Estimates, from a fitted model

For each compound: ML-estimated energy gap [electron volts]; ML-estimated static dielectric constant ε_s
Er<sub>3</sub>KP<sub>2</sub>S<sub>10</sub> = 2.89 11.2
Li<sub>2</sub>Ca<sub>2</sub>(MoO<sub>4</sub>)<sub>3</sub> = 3.98 8.2
In30H38P2S2O2 = 2.15 18.0
PbYbIS<sub>2</sub> = 1.71 22.2
Pb<sub>1.84</sub>Ca<sub>0.16</sub>Ti<sub>4</sub>O<sub>9</sub>F<sub>2</sub> = 3.09 63
Bi<sub>0.98</sub>O<sub>2</sub>Sb<sub>0.02</sub> = 2.12 25.7
Sn0.89Cd0.11I2 = 2.24 24.2
Zn(ClO3)2 = 6.94 6.1